Estimated by a model fitted to DFT

SrAu2O4(110) grown on CuAlSe2(110) was studied in ML-predicted r2SCAN+rVV10, where its interface separation energy equals 1.73 J/m2.
Within ML-predicted r2SCAN+rVV10, PdAs2(100) grown on V(100) is found to have an interface separation energy of 3.95 J/m2.
W2C(010) grown on Zr5Te6(10-11) was studied in ML-predicted r2SCAN+rVV10, where its interface separation energy equals 2.59 J/m2.
IrO2(100) grown on ZnGeAs2(110) was studied in ML-predicted r2SCAN+rVV10 (remark: this method failed a lab check: work of separation), where its interface separation energy equals 1.91 J/m2.
CoPt(100) grown on Pt2Ge(10-11) was studied in ML-predicted r2SCAN+rVV10, where its interface separation energy equals 3.63 J/m2.
Ni(001) on a Zr-terminated aluminium diboride-type ZrB2(0001) substrate was studied in ML-predicted r2SCAN+rVV10 (remark: this method has passed no lab check, and failed one on pairs that react), where its work of interfacial separation per unit area equals 5.08 J/m2.
Pnma Pd3B(001) on P63/mmc Mo2GaC(0001) was studied in ML-predicted r2SCAN+rVV10, where its interface separation energy equals 4.19 J/m2.
NbP(001) grown on NbB2(10-11) was studied in ML-predicted r2SCAN+rVV10, where its interface separation energy equals 3.82 J/m2.
Li2Te(111) grown on NaH(100) was studied in ML-predicted r2SCAN+rVV10, where its interface separation energy equals 0.34 J/m2.
R-3m RbLuO2(10-14) on P63/mmc WSe2(0001) was studied in ML-predicted r2SCAN+rVV10, where its interface separation energy equals 0.44 J/m2.
Within ML-predicted r2SCAN+rVV10, hexagonal Co(0001) grown on NbAs2(10-1) is found to have an interface separation energy of 2.6 J/m2.
Within ML-predicted r2SCAN+rVV10, TiIr3(100) grown on ZnAs(001) (remark: this method failed a lab check: work of separation) is found to have an interface separation energy of 3.31 J/m2.
Within ML-predicted r2SCAN+rVV10, LaNi2(100) grown on BiGaO3(100) (remark: this method failed a lab check: work of separation) is found to have an interface separation energy of 2.39 J/m2.
Within ML-predicted r2SCAN+rVV10, Cu(111) on a Sn-terminated 211 MAX-type Zr2SnC(0001) substrate (remark: this method has passed no lab check, and failed one on pairs that react) is found to have a work of interfacial separation per unit area of 2.67 J/m2.
NbC(100) grown on Rh(111) was studied in ML-predicted r2SCAN+rVV10, where its interface separation energy equals 3.69 J/m2.
I4/mcm Cr5B3(101) on Fd-3m ZrMo2(110) was studied in ML-predicted r2SCAN+rVV10, where its interface separation energy equals 5.3 J/m2.
Within ML-predicted r2SCAN+rVV10, PtIn2(110) grown on NiSb2(101) is found to have an interface separation energy of 1.41 J/m2.
NdTe(100) grown on AlTaO4(001) was studied in ML-predicted r2SCAN+rVV10 (remark: this method failed a lab check: work of separation), where its interface separation energy equals 1.08 J/m2.
Within ML-predicted r2SCAN+rVV10, Cu3Al(100) grown on LaMg3(110) is found to have an interface separation energy of 2.28 J/m2.
Within ML-predicted r2SCAN+rVV10, Mo5Si3(100) grown on Mo3Si(100) is found to have an interface separation energy of 4.62 J/m2.
Within ML-predicted r2SCAN+rVV10, Ga(010) on a thortveitite-type Y2Si2O7(110) substrate (remark: this method failed a lab check: a work of adhesion's change between two substrates) is found to have a work of interfacial separation per unit area of 0.73 J/m2.
Within ML-predicted r2SCAN+rVV10, Ni3Sn4(100) grown on MgI2(0001) (remark: this method failed a lab check: work of separation) is found to have an interface separation energy of 0.47 J/m2.
Al(001) on KBr(110) (rock salt structure) was studied in ML-predicted r2SCAN+rVV10 (remark: this method failed a lab check: a work of adhesion's change between two substrates), where its work of interfacial separation per unit area equals 0.28 J/m2.
Within ML-predicted r2SCAN+rVV10, TiC(100) grown on Na2HgO2(001) (remark: this method failed a lab check: work of separation) is found to have an interface separation energy of 0.42 J/m2.
Within ML-predicted r2SCAN+rVV10, Ba3P2O8(0001) grown on ilmenite-type CaSnO3(0001) is found to have an interface separation energy of 1.58 J/m2.
Within ML-predicted r2SCAN+rVV10, Fe3Al(111) grown on Pd(111) is found to have an interface separation energy of 4.07 J/m2.
Na(110) on a molybdite-type MoO3(100) substrate was studied in ML-predicted r2SCAN+rVV10 (remark: this method failed a lab check: a work of adhesion's change between two substrates), where its work of interfacial separation per unit area equals 2.26 J/m2.
Ti2GaN(0001) grown on Ca3WO6(010) was studied in ML-predicted r2SCAN+rVV10 (remark: this method failed a lab check: work of separation), where its interface separation energy equals 2.75 J/m2.
Within ML-predicted r2SCAN+rVV10, cubic TaN(100) grown on WB2(10-12) is found to have an interface separation energy of 3.74 J/m2.
Within ML-predicted r2SCAN+rVV10, Nb3Pt(110) grown on Sr2B2O5(101) (remark: this method failed a lab check: work of separation) is found to have an interface separation energy of 1.9 J/m2.
LaCu2(0001) grown on CoSn2(100) was studied in ML-predicted r2SCAN+rVV10, where its interface separation energy equals 2.13 J/m2.
Er(0001) grown on Mo2C(101) was studied in ML-predicted r2SCAN+rVV10, where its interface separation energy equals 4.09 J/m2.